Learned estimates of DFT results for known or invented materials (not first-principles results)

- B2O3(021) [C222]: ML-r2SCAN surface energy γ 0.38 J/m²
- K0.5Na0.5TaO3/PbZr0.75Ti0.25O3 on KTaO3(001): an ML model of a dielectric-dependent hybrid with spin–orbit coupling (remark: this method failed a lab check) valence band offset Ev(K0.5Na0.5TaO3) − Ev(PbZr0.75Ti0.25O3) -1.07 eV